Estimates from a network trained on simulations for real and hypothetical materials

Task: estimate the ML-r2SCAN+rVV10 result for Ni(111)/LaScO3(010) (orthorhombic perovskite structure) (remark: this method failed a lab check).
Answer: reversible work per unit area to separate the interface into two free surfaces 1.55 J m-2

Task: estimate the ML-r2SCAN+rVV10 result for RuAl(110) on SiO2(101) (α-cristobalite structure) (remark: this method failed a lab check).
Answer: reversible work per unit area to separate the interface into two free surfaces 0.30 J m-2

Task: estimate the ML-r2SCAN+rVV10 result for K(110) on NaF(110) (rock salt structure) (remark: this method failed a lab check).
Answer: reversible work per unit area to separate the interface into two free surfaces 0.32 J m-2

Task: estimate the ML-r2SCAN+rVV10 result for Ag(001) on Ti5Si3(10−10) (Mn5Si3 structure) (remark: this method failed a lab check).
Answer: reversible work per unit area to separate the interface into two free surfaces 2.42 J m-2

Task: estimate the ML-r2SCAN+rVV10 result for Rh(111)/TaC(110) (rock salt structure) (remark: this method failed a lab check).
Answer: reversible work per unit area to separate the interface into two free surfaces 5.14 J m-2

Task: estimate the ML-r2SCAN+rVV10 result for Ir(111) on PbF2(110) (fluorite structure) (remark: this method failed a lab check).
Answer: reversible work per unit area to separate the interface into two free surfaces 0.69 J m-2

Q: What does ML-r2SCAN+rVV10 give for Au(001) on WSi2(110) (molybdenum disilicide structure) (remark: this method failed a lab check)?
A: The reversible work per unit area to separate the interface into two free surfaces is 2.69 J m-2.

Q: What does ML-r2SCAN+rVV10 give for Au(001)/TiC(110) (rock salt structure) (remark: this method failed a lab check)?
A: The reversible work per unit area to separate the interface into two free surfaces is 2.89 J m-2.

Q: What does ML-r2SCAN+rVV10 give for Rh(001)/Al2O3(0001) (corundum structure) (remark: this method failed a lab check)?
A: The reversible work per unit area to separate the interface into two free surfaces is 1.54 J m-2.

Q: What does ML-r2SCAN+rVV10 give for Ta(110)/MgTiO3(10−14) (ilmenite structure) (remark: this method failed a lab check)?
A: The reversible work per unit area to separate the interface into two free surfaces is 2.04 J m-2.

Task: estimate the ML-r2SCAN+rVV10 result for CuAu(101) on TaN(10−10) (tungsten carbide structure) (remark: this method failed a lab check).
Answer: reversible work per unit area to separate the interface into two free surfaces 1.67 J m-2

Task: estimate the ML-r2SCAN+rVV10 result for Pt(001) on N-ended Ta2N(−12−11) (ε-Fe2N structure) (remark: this method failed a lab check).
Answer: reversible work per unit area to separate the interface into two free surfaces 4.56 J m-2

Task: estimate the ML-r2SCAN+rVV10 result for Ag(001)/GeO2(110) (rutile structure) (remark: this method failed a lab check).
Answer: reversible work per unit area to separate the interface into two free surfaces 1.14 J m-2

Task: estimate the ML-r2SCAN+rVV10 result for Sc(0001) on VC(001) (rock salt structure) (remark: this method failed a lab check).
Answer: reversible work per unit area to separate the interface into two free surfaces 3.61 J m-2

Q: What does ML-r2SCAN+rVV10 give for Ir(111) on ZnTiO3(10−14) (ilmenite structure) (remark: this method failed a lab check)?
A: The reversible work per unit area to separate the interface into two free surfaces is 1.44 J m-2.

Q: What does ML-r2SCAN+rVV10 give for In(101)/ZnTiO3(0001) (ilmenite structure) (remark: this method failed a lab check)?
A: The reversible work per unit area to separate the interface into two free surfaces is 0.82 J m-2.